# Learned estimates of DFT results for known or invented materials

Compound, Symmetry, Theory, r2SCAN E_g w/ SOC [eV]
Ag5AlF8, "I-4, no. 82", ML-r²SCAN + spin-orbit coupling, 0.89
Cs7Sc6Sn3Se4S27, "P4mm, no. 99", ML-r²SCAN + spin-orbit coupling, 0.65
FrAs4O6Cl, "P6/mmm, no. 191", ML-r²SCAN + spin-orbit coupling, 3.90
BaZnTiSe4, "P4/nbm, no. 125", ML-r²SCAN + spin-orbit coupling, 1.80